| Compound | Symmetry | Case | Method | Result |
|---|---|---|---|---|
| (0001) CaRh3SnGe surface | P3 | - | ML-r2SCAN | ΔE_ads(CO) at the r²SCAN level -2.47 eV |
| (0001) Y2CuIn3 surface | P3m1 | - | an ML model of the study of adsorption in HSE06+D4 (starting from r²SCAN's structures) | S adsorption energy (HSE06+D4) -3.04 eV |
| (010) BaTe5 surface | Cmcm | - | ML-RPBE | RPBE E_ad(OH) 0.95 eV |
| Ra2CaOsO6 | Fm-3m | (221) surface | ML-r2SCAN | E_ads(H) from r2SCAN -1.00 eV |
| (110) RhAl surface | Pm-3m | - | ML-r2SCAN | E_ads(S) from r2SCAN -1.58 eV |
| Co2NiSb | Fm-3m | (110) surface | ML-r2SCAN | E_ads(F) from r2SCAN -0.58 eV |
| Co2MnSn | Fm-3m | (110) surface | ML-r2SCAN | E_ads(O) from r2SCAN -0.81 eV |
| Sr2PtGa3 | Pmm2 | (013) surface | ML-RPBE | E_ad of N using RPBE 0.08 eV |
| (112) LaYNb6Mo2Ru3 surface | P-4m2 | - | an ML model of the study of adsorption in HSE06+D4 (starting from r²SCAN's structures) | E_ads of NH3 (HSE06+D4) -1.38 eV |
| (11-3) La2Pd2Al surface | C2/c | - | an ML model of the study of adsorption in HSE06 (starting from r²SCAN's structures) | HSE06 adsorption energy of O -2.63 eV |
| (012) Mg2Co5Ge4 surface | Fmmm | - | an ML model of the study of adsorption in HSE06+D4 (starting from r²SCAN+rVV10's structures) | E_ads of CO (HSE06+D4) -2.30 eV |
| (010) GdCa5 surface | Cmmm | - | an ML model of the study of adsorption in HSE06 (starting from r²SCAN+rVV10's structures) | HSE06 adsorption energy of CO -2.17 eV |
| (001) VPt surface | P4/nmm | - | ML-r2SCAN | ΔE_ads(CO) at the r²SCAN level -1.19 eV |
| (110) TaBi4Te4 surface | I4/m | - | ML-RPBE | RPBE E_ad(CO) -0.34 eV |
| (103) VRhIr6 surface | P4/mmm | - | an ML model of the study of adsorption in HSE06+D4 (starting from r²SCAN's structures) | H adsorption energy (HSE06+D4) -0.87 eV |
| (10-10) Cu2MnTeO6 surface | P6322 | - | ML-RPBE | E_ad of O using RPBE 2.54 eV |
| Cr2Co21Cu6 | Fm-3m | (111) surface | ML-RPBE | E_ad of O using RPBE -0.50 eV |
| Ti2SiN4 | P21/m | (100) surface | ML-RPBE | E_ad of H using RPBE -0.59 eV |
| (10-10) Ti4SiC3 MAX phase surface | - | - | ML-r2SCAN | E_ads(O) from r2SCAN -1.84 eV |
| (01-15) Ti3Ga4Co9B12 surface | R-3m | - | an ML model of the study of adsorption in HSE06 (starting from r²SCAN's structures) | HSE06 adsorption energy of H -0.77 eV |
| Ta3Ni | Pm-3n | (100) surface | ML-RPBE | RPBE E_ad(CO) -2.33 eV |
| (02-21) Sr2BeMg3P4 surface | P-3m1 | - | ML-RPBE | E_ad of N using RPBE 1.00 eV |
| (0001) ScCoGa surface | P-62m | - | an ML model of the study of adsorption in HSE06+D4 (starting from r²SCAN+rVV10's structures) | E_ads of CO (HSE06+D4) -2.63 eV |
| Li3Co10Ir4Ru2Rh3 | P4mm | (104) surface | ML-RPBE | E_ad of H using RPBE -0.57 eV |